Source of all values: a machine-learned model estimating the named method's output, not calculations or measurements. Some random noise has been added.

If ML-r²SCAN is used for the antimony-on-Si substitution at the interface of Si(111) with an overlayer of ScSi (remark: an idealized interface), the resulting segregation energy (best interface site versus semiconductor bulk, negative values favour pile-up) is -1.4 eV.
For a vacancy whose nearest neighbours include one N and two Mg in diamond-cubic Ge (Fd-3m), the ML-HSE overall cluster binding energy (all species neutral, positive when more stable than the fully separated parts) is 4.2 eV.
Based on ML-r²SCAN, the dopant segregation energy (positive if the dopant prefers the semiconductor interior to every interface site) for one phosphorus atom in place of a host Si atom at the SiGe₃(001) face beneath a layer of a-SiO₂ (remark: an idealized interface; a learned potential made the glass) is estimated at -0.6 eV.
For a complex of substitutional sodium on the gallium site and a zirconium interstitial (Na_Ga–Zr_i) in InGaZnO4 (P2/m, monoclinic, ordered mixed crystal), we find the ML-HSE complex binding energy (neutral defects, energy cost of separating the pair) to be 5.8 eV.
ML-r²SCAN+rVV10 | a film of Pt(111) on PtCoO₂(011̄2) (delafossite type) with silicon at 1.9 atoms per nm² at the interface (remark: this method has passed no lab check, and failed one on pairs that react) | impurity-modified work of separation | 1.99 J m⁻²
